Surrogate-model predictions.

[ML-DFT (r2SCAN)] RhNi2MgC (P4/mmm): log moment slope with log volume = 3.37
[ML-DFT (r2SCAN)] Sn3CoCa (I4mm): log moment slope with log volume = 6.41
[ML-r²SCAN+rVV10] Ge12H8MnN2Se3Sn (P-1): log moment slope with log volume = 0.08
[ML-DFT (r2SCAN)] Zn3In8SiNi8 (P-3): log moment slope with log volume = 4.06
[ML-DFT (r2SCAN)] Al5NiFe4 (P4/mmm): log moment slope with log volume = 1.65
[ML-DFT (r2SCAN)] Mn8MoNb3 (Cm): log moment slope with log volume = 1.81
[ML-DFT (r2SCAN)] MnGa6V5 (P2/m): log moment slope with log volume = 1.58
[ML-DFT (r2SCAN)] InNi9Cu2 (P4/mmm): log moment slope with log volume = 1.12
[ML-r²SCAN+U] MoNa3P3O9N (P2_13): log moment slope with log volume = 0.00
[ML-DFT (r2SCAN)] Ir4Ca3Ge4 (I-43m): log moment slope with log volume = 2.17
[ML-DFT (r2SCAN)] Fe2NiSn (F-43m): log moment slope with log volume = 0.61